Estimates from a network trained on simulations for known or invented materials

When C13H18ClNO2 (space group P-1) is calculated with ML-r2SCAN+rVV10, the T_D is 323 K.

We ran ML-r2SCAN on Sr2CaSn4O3 (space group P4/mmm) and found that its T_D is 267 K.

When Ca2AgMg (space group P21/m) is calculated with ML-r2SCAN, the T_D is 211 K.

When CoSn2F6 (space group P-1) is calculated with ML-r2SCAN+U+rVV10, the T_D is 242 K.